{"compound": "Cu (copper)", "space_group": "Fm3̄m", "system": "dilute Ge impurity", "method": "ML-r2SCAN", "ΔH_sol (elemental solute reference) [eV]": 0.05}
{"compound": "HfTaN2", "space_group": "R-3m", "system": "(01-18) surface", "method": "an ML model of the study of adsorption in HSE06+D4 (starting from r2SCAN's structures)", "hydrogen adsorption energy E_ads at the HSE06-D4 level [eV]": -0.80}
{"compound": "InₓGa₁₋ₓAs (x = 0.5)/Zn₀.₃₇₅Cd₀.₀₆₂₅Mg₀.₅₆₂₅S₀.₄₃₇₅Se₀.₅₆₂₅ heterostructure, (001) orientation, at the in-plane lattice constant of InP", "method": "ML-HSE06 + SOC", "remark": "this method failed a lab check", "conduction band offset ΔE_c (positive if lower in In₀.₅Ga₀.₅As) [eV]": 0.81}
{"compound": "Ag3 K3 S7 Se3 Zn7", "space_group": "P1̄", "method": "ML-HSE06", "estimated VBM–CBM gap [eV]": 2.34}
{"compound": "a-SiO₂/(Be,Nb)O_x/a-HfO₂ (Be:Nb = 50:50 in the interlayer)", "method": "ML-r2SCAN", "remark": "a learned potential made the glass; this method failed a lab check; the HfO2 is largely crystalline", "shift in threshold voltage [V]": -0.029}
{"compound": "Au1 Ca1 Sn5", "space_group": "P4/mmm", "method": "ML-r2SCAN", "plasma energy [eV]": 5.64}
{"compound": "Au4 Ga1 Sc3", "space_group": "R3̄m", "method": "ML-r2SCAN", "bulk modulus [GPa]": 116}
{"compound": "Ca7 Hf1 Pd6 Sr3", "space_group": "P2/m", "method": "ML-r2SCAN", "ρ(300 K) [μΩ-cm]": 39.6}
{"compound": "Li3HoP2", "space_group": "P21/m", "method": "ML-r2SCAN+rVV10", "remark": "without LO-TO splitting", "top zone-centre optical mode [cm⁻¹]": 456}
{"compound": "Pt₃Sn(111)/BaF₂(111) stack", "method": "ML-r2SCAN+rVV10", "remark": "this method failed a lab check", "work of separation [J/m²]": 0.53}
{"compound": "amorphous Zr75Ti15Al10 oxide", "method": "ML-r2SCAN with HSE06's shift", "remark": "a learned potential made the glass; this method failed a lab check", "estimated Tauc bandgap E_g [eV]": 4.47}
{"compound": "B2 Na2 Nd2 O10 Te1", "space_group": "P2₁/c", "system": "diffusion of interstitial Na, ion charge: 1, path: the easiest", "method": "ML-HSE06 on a learned potential's paths", "activation energy for migration [eV]": 0.18}